A fitted model's guesses for real and hypothetical materials (not first-principles results).

[ML-r2SCAN] FeRhPtGa (I-4m2), (112) surface: surface formation energy = 1.62 J/m^2
[ML-r2SCAN] Ag3La4Mg (Pmmm, No. 47), (100) face: surface formation energy = 0.88 J/m^2
[ML-r2SCAN] Ag2Al3Ni (P63/mmc, No. 194), (0001) face: surface formation energy = 1.11 J/m^2
[ML-r2SCAN] Cr3FeGe (P213), (110) surface: surface formation energy = 1.78 J/m^2